These calculated values have been blurred a little, so none is exact

With approximate HSE06, we obtain for a single O vacancy directly beside a vacancy on the Hf sublattice in monoclinic HfO2 (space group P21/c) (remark: v_Hf–v_O(-4) may not be converged; v_Hf(-4) may not be converged) a binding energy (positive if they attract) (v_Hf(-4) + v_O(0) → v_Hf–v_O(-4)) of 0.39 eV.
With approximate HSE06, we obtain for the Mn-on-Ga substitution and C occupying one Ga site side by side in wurtzite GaN a transition level below conduction band (+2/+1) of 2.38 eV.
With approximate HSE06, we obtain for Mg occupying one Al site and Ge at a site normally held by Al side by side in sapphire (Al2O3) (remark: some electrons of Ge_Al–Mg_Al(-4) may be the host's own; some electrons of Ge_Al(-3) may be the host's own) an association energy for Ge_Al(-3) + Mg_Al(-1) → Ge_Al–Mg_Al(-4) of -0.93 eV.